Surrogate-model predictions

{"formula": "4H-silicon carbide", "case": "vacancy-mediated Cu diffusion on the Si sublattice, +1 charge state", "xc": "surrogate DFT-HSE06", "migration barrier [eV]": 4.46}